Machine-learning estimates, not calculations

Ag3Sn(100) [Pmmn] on top of TbMg(110) [Pm-3m] | surrogate r²SCAN+rVV10 | work of separation per unit area 2 J m⁻²
YPt3(100) [Pm-3m] on top of CoSn2(101) [I4/mcm] | surrogate r²SCAN+rVV10 | work of separation per unit area 3.2 J m⁻²
IrF3(10-14) [R-3c] on top of ScNbO4(110) [P2/c] | surrogate r²SCAN+rVV10 | work of separation per unit area 2.4 J m⁻²
P63/mmc Hf2S(10-10) on Cmcm V2B3(010) | surrogate r²SCAN+rVV10 | work of separation per unit area 3.3 J m⁻²
Pm-3m LaPb3(110) on Fm-3m Cu(111) | surrogate r²SCAN+rVV10 | work of separation per unit area 1.9 J m⁻²
Nb3Sn(110) [Pm-3n] on top of Ba3W2O9(01-12) [R-3c] | surrogate r²SCAN+rVV10 (remark: this method failed a lab check: work of separation) | work of separation per unit area 1.6 J m⁻²
La(111) on Al-ended Nb2AlC(0001) (211 MAX structure) | surrogate r²SCAN+rVV10 (remark: this method has passed no lab check, and failed one on pairs that react) | interface separation energy 2.5 J m⁻²
MgAl2C2(0001) [P-3m1] on top of SiO2(101) [I-42d] | surrogate r²SCAN+rVV10 | work of separation per unit area 1.4 J m⁻²
LuTaO4(010) [P2/c] on top of ZrMo2O8(11-1) [C2/c] | surrogate r²SCAN+rVV10 | work of separation per unit area 1.6 J m⁻²
YB12(100) [Fm-3m] on top of Cs2PbCl6(100) [Fm-3m] | surrogate r²SCAN+rVV10 (remark: this method failed a lab check: work of separation) | work of separation per unit area 0.4 J m⁻²
CuScO2(11-22) [P63/mmc] on top of PdSe2(001) [Pbca] | surrogate r²SCAN+rVV10 | work of separation per unit area 0.8 J m⁻²
Nb3Ge(100) [Pm-3n] on top of Hf(10-10) [P63/mmc] | surrogate r²SCAN+rVV10 | work of separation per unit area 4.5 J m⁻²
Mo2GaC(0001) [P63/mmc] on top of W2B(211) [I4/mcm] | surrogate r²SCAN+rVV10 | work of separation per unit area 5.9 J m⁻²
interface between CoAl(110) and CrB-structured TaB(111) | surrogate r²SCAN+rVV10 (remark: this method has passed no lab check, and failed one on pairs that react) | interface separation energy 4.2 J m⁻²
ZrAl3(001) [I4/mmm] on top of YSi2(001) [I41/amd] | surrogate r²SCAN+rVV10 | work of separation per unit area 3.2 J m⁻²
P4/mcc NbTe4(110) on Pnma Ca3SiO(100) | surrogate r²SCAN+rVV10 (remark: this method failed a lab check: work of separation) | work of separation per unit area 1.5 J m⁻²